Rough figures, taken from calculations and perturbed at random.

We report the approximate HSE06 (0/+1) defect level below the bottom of the conduction band for the F–F complex (F$_{O}$–F$_{i}$) in monoclinic ZrO$_2$ (remark: F_O–F_i can rearrange into a lower defect) as about 4.26 eV.
For the (0/+1) defect level below the bottom of the conduction band for the Cd–Li complex (Cd$_{Ga}$–Li$_{i}$) in GaN, the approximate HSE06 value is about 2.95 eV.
With the approximate HSE06 functional, the (0/+2) defect level below the bottom of the conduction band for Ge on Ga's site next to interstitial F in wurtzite GaN (P63mc) works out to 2.9 eV.
Approximate HSE06 | B on Mg's site next to a vacancy of Mg in MgO (Fm-3m) | (+1/+2) defect level below the bottom of the conduction band | 6.65 eV
If approximate HSE06 is used for the Se–vacancy complex (Se$_{P}$–V$_{In}$) in InP (remark: Se_P–v_In(+1) can rearrange into a lower defect; Se_P–v_In can rearrange into a lower defect), the resulting (0/+1) defect level below the bottom of the conduction band is 1.69 eV.
What does approximate HSE06 give for the (-1/0) defect level below the bottom of the conduction band of the N–Ti complex (N$_{O}$–Ti$_{Ga}$) in beta-Ga$_2$O$_3$ (remark: at or just beyond a band edge in HSE06)? 0.53 eV.
For C on As's site next to C on As's site in cubic BAs (F-43m), we find the approximate HSE06 (-2/0) defect level below the bottom of the conduction band to be 1.54 eV.
Using approximate HSE06, we find that the (-2/-1) defect level below the bottom of the conduction band for the Y–Zr complex (Y$_{Al}$–Zr$_{Al}$) in sapphire (Al$_2$O$_3$) (remark: some electrons of Y_Al–Zr_Al(-2) may be the host's own) is about 0.53 eV.
Our approximate HSE06 estimate of the (0/+2) defect level below the bottom of the conduction band for Ag on Zn's site next to N on O's site in wurtzite ZnO (P63mc) is 2.0 eV.
With the approximate HSE06 functional, the (0/+1) defect level below the bottom of the conduction band for the Si–vacancy complex (Si$_{As}$–V$_{As}$) in c-BAs (remark: Si_As–v_As(+1) can rearrange into a lower defect; Si_As–v_As(0) can rearrange into a lower defect; at or just beyond a band edge in HSE06) works out to about 2.02 eV.
Within the approximate HSE06 approximation, the (+1/+3) defect level below the bottom of the conduction band for the N vacancy in GaN takes the value 3.0 eV.
The approximate HSE06 value of the (-2/0) defect level below the bottom of the conduction band for the Al–H complex (Al$_{Hf}$–H$_{i}$) in baddeleyite-type HfO$_2$ is about 0.8 eV.
Turning to the Sc–Sc complex (Sc$_{Hf}$–Sc$_{Hf}$) in HfO$_2$ (Pca2$_1$, no. 29) (remark: the host may rearrange around Sc_Hf–Sc_Hf(+1)), the approximate HSE06 (0/+1) defect level below the bottom of the conduction band amounts to 5.50 eV.
In the approximate HSE06 description of the B–vacancy complex (B$_{Ga}$–V$_{Ga}$) in GaAs (remark: B_Ga–v_Ga can rearrange into a lower defect), the (-1/0) defect level below the bottom of the conduction band is 0.57 eV.
